{"formula": "a-SiAlOxNy (Si:Al = 54:46, O:N = 81:19)", "xc": "ML-r²SCAN+rVV10", "remark": "a learned potential made the glass", "density ρ [g cm⁻³]": 2.8}
{"formula": "amorphous Zr39Ta39As22 oxide", "xc": "ML-r²SCAN+rVV10", "remark": "a learned potential made the glass", "density ρ [g cm⁻³]": 6.1}
{"formula": "a-Ta0.81Al0.11Ba0.08O2.27", "xc": "ML-r²SCAN+rVV10", "remark": "a learned potential made the glass", "density ρ [g cm⁻³]": 7.1}
{"formula": "a-Ge5Hf3S61Te31", "xc": "ML-r²SCAN+rVV10", "remark": "a learned potential made the glass", "density ρ [g cm⁻³]": 3.8}
{"formula": "amorphous Mo38Mg35La27 oxide", "xc": "ML-r²SCAN+rVV10", "remark": "a learned potential made the glass", "density ρ [g cm⁻³]": 5.3}
{"formula": "amorphous As80Zn20 oxide", "xc": "ML-r²SCAN+rVV10", "remark": "a learned potential made the glass", "density ρ [g cm⁻³]": 4.3}
{"formula": "a-As10P14Te76", "xc": "ML-r²SCAN+rVV10", "remark": "a learned potential made the glass", "density ρ [g cm⁻³]": 5.4}
{"formula": "a-La0.51Hf0.25W0.24O1.985", "xc": "ML-r²SCAN+rVV10", "remark": "a learned potential made the glass", "density ρ [g cm⁻³]": 7.0}
{"formula": "amorphous Ba71Si18B11 oxide", "xc": "ML-r²SCAN+rVV10", "remark": "a learned potential made the glass", "density ρ [g cm⁻³]": 5.0}
{"formula": "a-Ti0.46Pb0.44Y0.1O1.51", "xc": "ML-r²SCAN+rVV10", "remark": "a learned potential made the glass", "density ρ [g cm⁻³]": 6.4}
{"formula": "a-As25Ge28Se47", "xc": "ML-r²SCAN+rVV10", "remark": "a learned potential made the glass", "density ρ [g cm⁻³]": 4.5}
{"formula": "a-B0.87P0.13O1.63", "xc": "ML-r²SCAN+rVV10", "remark": "a learned potential made the glass", "density ρ [g cm⁻³]": 2.1}